ML-r2SCAN+rVV10 gives Pm-3m MgAu(100) on 4H SiC(10-10) (remark: this method failed a lab check) a W_sep of 2.6 J/m2.